Compound	Symmetry	Case	Method	Remark	Result
Ni with Cd in solid solution (400 K)	-	-	ML-r2SCAN meta-GGA	-	ΔG_seg (bulk → GB) -0.75 eV
Pnma Ru4Si3(001) on P213 FeSi(100)	-	-	ML-r2SCAN+rVV10 with HSE06 band edges	this method failed a lab check	electron barrier height 0.80 eV
orthorhombic Ge2ON2(010)/tetragonal BaTiO3(110) stack	-	-	ML-r2SCAN+rVV10 with HSE06 band edges	-	hole barrier from Ge2ON2 into BaTiO3 0.72 eV
silver gallium oxide	P2/m	O vacancy defect (Vac_O)	ML-r2SCAN with HSE06 band edges	further charges may be stable	acceptor level (0/−) above E_v 2.11 eV
NaCa2PuBeCl10	P-31m	-	ML-HSE06 hybrid DFT	-	predicted E_g 3.64 eV
rhombohedral NaYS2(0001)/tetragonal K2HgO2(110) stack, fit 2	-	-	ML-r2SCAN+rVV10 with HSE06 band edges	-	hole barrier from NaYS2 into K2HgO2 0.64 eV
ZrTa5C5	Pmma	-	ML-r2SCAN meta-GGA	-	shear modulus μ 185 GPa
P-6m2 NbN(10-11) on P63mc GaN(11-20)	-	-	ML-r2SCAN+rVV10 with HSE06 band edges	this method failed a lab check	electron barrier height 0.84 eV
SiAsTe3	R-3	neutral Si vacancy defect (Vac_Si), in the silicon-rich limit	ML-r2SCAN+rVV10	-	E_f 0.84 eV
InAlSb2	P-4m2	(112) surface, from the bulk band edges	ML-HSE06 hybrid DFT	-	ionization potential (IP) 4.99 eV
MgAl2SnSb4	I-4	At interstitial defect (At_i)	an ML model of the study of a defect (r2SCAN, against HSE06's band edges)	further charges may be stable	energy of formation of the defect with the Fermi energy at the gap centre, in the growth limit that favours it 3.05 eV
Y2Pt3Ge5	Ibam	-	ML-r2SCAN meta-GGA	-	formation energy from the elements -0.83 eV per atom
Sr2CuCl6	P21/c	-	ML-r2SCAN+U and HSE06	-	optical permittivity ε_opt 3.09
Ba7Hf4O13(O2)2	C2/m	-	ML-r2SCAN+rVV10	-	formation energy from the elements -3.26 eV per atom
AlP(110) covered by Mo3Ga	-	-	ML-r2SCAN meta-GGA	-	interface energy 1.52 J m⁻²
YPdAgIn	F-43m	-	ML-r2SCAN meta-GGA	-	shear modulus μ 24.9 GPa
R-3m Ba2NF(10-14) on Cmc21 K2Se3(100)	-	-	ML-r2SCAN+rVV10 with HSE06 band edges	-	hole barrier from Ba2NF into K2Se3 0.54 eV
EuHgMoPd2F18	P-1	-	ML-r2SCAN+rVV10	without LO-TO splitting	top zone-centre optical mode 696 cm⁻¹
La2F5	Ibam	-	ML-r2SCAN+rVV10	-	predicted E_g 0.13 eV
a-Si-Mg-O-N (cation ratio Si:Mg = 50:50, N/(N+O) = 0.05)	-	-	ML-r2SCAN+rVV10	a learned potential made the glass	modulus of elasticity in tension 103 GPa
amorphous Te56Bi24Si12P8 oxide	-	-	ML-r2SCAN+rVV10	a learned potential made the glass	modulus of elasticity in tension 45.8 GPa
tetragonal CuAl2(101)/tetragonal BaSe3(100) stack	-	-	ML-r2SCAN+rVV10 with HSE06 band edges	this method failed a lab check	electron barrier height 0.92 eV
ordered Cd0.75Zn0.25Se	I-42m	-	ML-HSE06 hybrid DFT	-	predicted E_g 1.68 eV
TiMo3W2S12	Pnn2	-	ML-r2SCAN+rVV10	without LO-TO splitting	top zone-centre optical mode 470 cm⁻¹